Estimated by a model fitted to DFT

crystal, space group, case, theory, remark, result
alpha-quartz silicon dioxide, P3₂21, F at the O position adjacent to P at the O position, estimated HSE, shallow levels aren't counted, (0/-2) thermodynamic transition level above the valence band edge 6.7 eV
3C-SiC, F-43m, Al on C's site next to Pd on Si's site, ML-HSE, -, complex binding energy (energy cost of separating the pair) for Al_C⁰ + Pd_Si⁻¹ ⇌ (Al_C–Pd_Si)⁻¹ 1.65 eV
molybdenite (molybdenum(IV) sulfide), P6₃/mmc, As at the Mo position adjacent to Re at the Mo position, ML-predicted HSE, shallow levels aren't counted, (0/-1) thermodynamic transition level above the valence band edge 1.41 eV
Si2N2O, Cmc21, Te on O's site next to a vacancy of Si, estimated HSE, shallow levels aren't counted, (0/-1) thermodynamic transition level above the valence band edge 3.33 eV
antiferrodistortive strontium titanium oxide, -, La at the Sr position adjacent to Nb at the Sr position, ML-predicted HSE, -, complex binding energy (energy cost of separating the pair) for neutral pair from neutral constituents -0.11 eV
B3 aluminum arsenide, -, Cu at the Al position adjacent to N at the As position, estimated HSE, -, complex binding energy (energy cost of separating the pair) for Fermi level in the middle of the gap 0.29 eV
MgO, Fm-3m, Sc on Mg's site next to interstitial H, ML-HSE, shallow levels aren't counted, (+2/0) thermodynamic transition level above the valence band edge 4.06 eV
WSe2, P63/mmc, "Cr migration by the interstitial mechanism, bulk 2H, charge +3", ML-HSE, -, migration barrier 1.32 eV
diamond cubic Si, Fd-3m, O on Si's site next to Sb on Si's site, ML-predicted HSE, -, complex binding energy (energy cost of separating the pair) for O_Si⁻¹ + Sb_Si⁺¹ ⇌ (O_Si–Sb_Si)⁰ 1.53 eV
monoclinic hafnium dioxide, P2₁/c, Mn at the Hf position adjacent to Y at the Hf position, ML-predicted HSE, -, complex binding energy (energy cost of separating the pair) for Mn_Hf⁻³ + Y_Hf⁻¹ ⇌ (Mn_Hf–Y_Hf)⁻⁴ -0.55 eV
monoclinic zirconium oxide, P2₁/c, C at the O position adjacent to In at the Zr position, ML-HSE, -, complex binding energy (energy cost of separating the pair) for C_O⁺² + In_Zr⁻¹ ⇌ (C_O–In_Zr)⁺¹ 1.04 eV
wurtzite gallium(III) nitride, P6₃mc, C at the Ga position adjacent to Ca at the Ga position, ML-HSE, -, complex binding energy (energy cost of separating the pair) for C_Ga⁺¹ + Ca_Ga⁻¹ ⇌ (C_Ga–Ca_Ga)⁰ 1.17 eV
β-Si3N4, P63/m, Hf on Si's site next to a vacancy of Si, ML-predicted HSE, shallow levels aren't counted, (-1/-2) thermodynamic transition level above the valence band edge 1.83 eV
α-calcium fluoride, -, Na at the Ca position adjacent to Si at the Ca position, ML-estimated HSE, -, complex binding energy (energy cost of separating the pair) for Na_Ca⁰ + Si_Ca⁺² ⇌ (Na_Ca–Si_Ca)⁺² 0.61 eV
θ-aluminium oxide, C2/m, "Ta interstitial migration, net charge +4", ML-predicted HSE, -, migration barrier 1.9 eV
InGaZnO4, P2/m, "Fe migration by the interstitial mechanism, ordered crystalline, charge +1", ML-estimated r²SCAN, -, migration barrier 0.44 eV
orthorhombic nickel monosilicide, Pnma, Na–vacancy pair moving on the Ni sublattice, ML-predicted r²SCAN, -, migration barrier 2.48 eV
alpha-stannous oxide, -, Al at the Sn position adjacent to Mg at the Sn position, surrogate HSE, shallow levels aren't counted, (+1/-1) thermodynamic transition level above the valence band edge 0.19 eV
β-gallia, -, Mn at the Ga position adjacent to Ta at the Ga position, ML-HSE, -, complex binding energy (energy cost of separating the pair) for Mn_Ga⁺¹ + Ta_Ga⁺² ⇌ (Mn_Ga–Ta_Ga)⁺³ -0.56 eV
wurtzite beryllia, P6₃mc, Zn at the Be position adjacent to a Na interstitial, ML-HSE, -, complex binding energy (energy cost of separating the pair) for Zn_Be⁰ + Naᵢ⁻¹ ⇌ (Zn_Be–Naᵢ)⁻¹ 2.46 eV
zinc-blende Si₀.₅Ge₀.₅, -, "Be at the Si position adjacent to a vacancy on the Si sublattice, atomically ordered alloy", surrogate HSE, shallow levels aren't counted, (-1/-2) thermodynamic transition level above the valence band edge 0.59 eV
zinc-blende indium(III) phosphide, -, As at the In position adjacent to N at the P position, ML-HSE, -, complex binding energy (energy cost of separating the pair) for neutral pair from neutral constituents 0.62 eV
WS2, P63/mmc, "Zr migration by the interstitial mechanism, bulk 2H, charge 0", ML-estimated HSE, -, migration barrier 1.56 eV
Ir, Fm-3m, "Sb migration by the vacancy mechanism, fcc, on Ir's site, paired with a vacancy of Ir", estimated r²SCAN, -, migration barrier 2.43 eV
wurtzite aluminum nitride, P6₃mc, Si at the Al position adjacent to an O interstitial, ML-HSE, shallow levels aren't counted, (+1/-1) thermodynamic transition level above the valence band edge 2.64 eV
HfSiO4, I41/amd, Ag on Si's site next to K on Hf's site, ML-HSE, -, complex binding energy (energy cost of separating the pair) for Ag_Si⁻² + K_Hf⁻³ ⇌ (Ag_Si–K_Hf)⁻⁵ -1.15 eV
GeO2, P3121, "Bi migration by the interstitial mechanism, α-quartz, charge +1", estimated r²SCAN, -, migration barrier 0.95 eV
cubic zinc telluride, -, Ca at the Zn position adjacent to Cu at the Zn position, estimated HSE, shallow levels aren't counted, (0/-1) thermodynamic transition level above the valence band edge 0.34 eV
hexagonal lanthanum(III) oxide, -, As at the O position adjacent to Ge at the La position, surrogate HSE, shallow levels aren't counted, (+2/0) thermodynamic transition level above the valence band edge 2.39 eV
zinc-blende ZnSe, F4̄3m, "Ge–vacancy pair moving on the Zn sublattice, net charge 0", estimated r²SCAN, -, migration barrier 1.81 eV
wurtzite zinc(II) oxide, P6₃mc, "Mn interstitial migration, net charge +4", ML-r²SCAN, -, migration barrier 1.32 eV
BN (boron nitride), F4̄3m, Ga at the B position adjacent to Li at the B position, ML-predicted HSE, -, complex binding energy (energy cost of separating the pair) for Ga_B⁰ + Li_B⁻² ⇌ (Ga_B–Li_B)⁻² -0.21 eV